Calculated results with some random noise added

Within approximate HSE06, the first-neighbour pair formed by substitutional S on the O site and a single Nb atom replacing Hf in monoclinic HfO2 (remark: a level of Nb_Hf–S_O may be missing) is found to have a binding energy of the complex formed via Nb_Hf(0) + S_O(0) → Nb_Hf–S_O(0) of 0.62 eV. F on O's site next to Si on Ga's site in β-Ga2O3 was studied in approximate HSE06, where its binding energy (positive if they attract) (Fermi level at mid-gap) equals -0.75 eV.